Estimated by a model fitted to DFT

[estimated r²SCAN+rVV10] cubic ZrC(100) grown on cubic BP(110) (remark: this method failed a lab check: work of separation): work of separation = 1.6 J/m²
[estimated r²SCAN+rVV10] Sb(0001) bonded to antifluorite-type Na2O(110) (remark: this method failed a lab check: a work of adhesion's change between two substrates): work of separation = 0.5 J/m²
[estimated r²SCAN+rVV10] tetragonal TiAl3(001) grown on fcc Cu(111): work of separation = 3.4 J/m²
[estimated r²SCAN+rVV10] bcc V(100) grown on hexagonal perovskite Ba5Ta4O15(0001) (remark: this method failed a lab check: work of separation): work of separation = 1.4 J/m²
[estimated r²SCAN+rVV10] Rh(111) bonded to Ti-terminated 211 MAX-type Ti2SnC(0001) (remark: this method has passed no lab check, and failed one on pairs that react): work of separation = 5.9 J/m²
[estimated r²SCAN+rVV10] AlB2-type YSi2(10-10) grown on fcc Pt(110): work of separation = 4.7 J/m²
[estimated r²SCAN+rVV10] CsCl-type YbIn(110) grown on trigonal BeF2(10-10) (remark: this method failed a lab check: work of separation): work of separation = 1.2 J/m²
[estimated r²SCAN+rVV10] hexagonal TaB2(0001) grown on orthorhombic CoGe2(201): work of separation = 4.5 J/m²
[estimated r²SCAN+rVV10] Pnma Nb2C(201) on P63/mmc WB2(10-12): work of separation = 5.1 J/m²
[estimated r²SCAN+rVV10] cubic Ir(111) grown on hexagonal Ti(10-10): work of separation = 6.2 J/m²
[estimated r²SCAN+rVV10] trigonal Ge2As2Te5(0001) grown on orthorhombic MgTi2O5(001): work of separation = 0.3 J/m²
[estimated r²SCAN+rVV10] bcc Ta(100) grown on hexagonal Ta4AlC3(0001): work of separation = 4.4 J/m²
[estimated r²SCAN+rVV10] F-43m AlSb(110) on R-3m Ca2AsI(10-14): work of separation = 0.6 J/m²
[estimated r²SCAN+rVV10] cubic TiCoSb(110) grown on TiO2(110) (P42/mnm): work of separation = 1.2 J/m²
[estimated r²SCAN+rVV10] cubic SrTl(111) grown on WC-type MoP(0001): work of separation = 2.8 J/m²
[estimated r²SCAN+rVV10] C2/m Ni3Sn4(001) on P4/mmm MnGa(001): work of separation = 3.4 J/m²
[estimated r²SCAN+rVV10] orthorhombic Cs2S3(110) grown on monoclinic As2Te3(100): work of separation = 0.2 J/m²
[estimated r²SCAN+rVV10] L12 VRh3(110) grown on cubic Laves phase PrPt2(111): work of separation = 4.1 J/m²
[estimated r²SCAN+rVV10] α-Pt2Si(101) grown on fcc Ag(100): work of separation = 2.3 J/m²
[estimated r²SCAN+rVV10] RuAl(110) bonded to rutile-type MgF2(100) (remark: this method failed a lab check: a work of adhesion's change between two substrates): work of separation = 0.4 J/m²
[estimated r²SCAN+rVV10] cubic Fe(110) grown on orthorhombic Ag2BaSnS4(010) (remark: this method failed a lab check: work of separation): work of separation = 1.9 J/m²
[estimated r²SCAN+rVV10] cubic LaMg2(100) grown on bcc Cs(100): work of separation = 0.6 J/m²
[estimated r²SCAN+rVV10] hexagonal ZrNi3(0001) grown on orthorhombic Ba2PdF6(100) (remark: this method failed a lab check: work of separation): work of separation = 1.6 J/m²
[estimated r²SCAN+rVV10] orthorhombic PdP2O6(010) grown on zinc-blende ZnTe(110): work of separation = 0.4 J/m²